Estimated by a model fitted to DFT

Ta2C(01-11) (P-3m1)/MgAg(110) (Pm-3m) stack / ML-estimated r2SCAN+rVV10 / work of interfacial separation 2.4 J m-2
Pd3S(001) (Cmcm)/Na2HgO2(110) (I4/mmm) stack / ML-estimated r2SCAN+rVV10 (remark: this method failed a lab check: work of separation) / work of interfacial separation 1.1 J m-2
PbI2(0001) (P63mc) [4H polytype]/InSe(0001) (P-6m2) stack / ML-estimated r2SCAN+rVV10 / work of interfacial separation 0.2 J m-2
C2/m CoGe(001) on Pa-3 RuS2(100) / ML-estimated r2SCAN+rVV10 (remark: this method failed a lab check: work of separation) / work of interfacial separation 2.2 J m-2
Si(111) (Fd-3m)/Ge(100) (Fd-3m) stack / ML-estimated r2SCAN+rVV10 / work of interfacial separation 2.1 J m-2
ZrTe5(010) (Cmcm)/Th2N2Te(101) (I4/mmm) stack / ML-estimated r2SCAN+rVV10 (remark: this method failed a lab check: work of separation) / work of interfacial separation 0.5 J m-2
NaYS2(0001) (R-3m)/Nd2O2S(0001) (P-3m1) stack / ML-estimated r2SCAN+rVV10 / work of interfacial separation 0.6 J m-2
I4/mcm TiSb2(101) on Fd-3m YPt2(100) / ML-estimated r2SCAN+rVV10 / work of interfacial separation 2.7 J m-2
KSmS2(10-14) (R-3m)/CdS(100) (F-43m) stack / ML-estimated r2SCAN+rVV10 / work of interfacial separation 0.7 J m-2
NbB(001) (Cmcm)/WSi2(101) (I4/mmm) stack / ML-estimated r2SCAN+rVV10 / work of interfacial separation 5.5 J m-2
YPt3(110) (Pm-3m)/CoAl2O4(100) (Fd-3m) stack / ML-estimated r2SCAN+rVV10 (remark: this method failed a lab check: work of separation) / work of interfacial separation 2.5 J m-2
Pm-3m ErMg(100) on P63/mmc Ti(10-10) / ML-estimated r2SCAN+rVV10 / work of interfacial separation 2.8 J m-2
LuN(100) (Fm-3m)/BP(110) (F-43m) stack / ML-estimated r2SCAN+rVV10 / work of interfacial separation 0.9 J m-2
Pm-3m LaPb3(110) on Fm-3m TiN(100) / ML-estimated r2SCAN+rVV10 / work of interfacial separation 1 J m-2
CuAu(110) (P4/mmm)/ZrC(100) (Fm-3m) stack / ML-estimated r2SCAN+rVV10 / work of interfacial separation 2.1 J m-2
CuAl2(110) (I4/mcm)/PdTe(10-11) (P63/mmc) stack / ML-estimated r2SCAN+rVV10 / work of interfacial separation 2 J m-2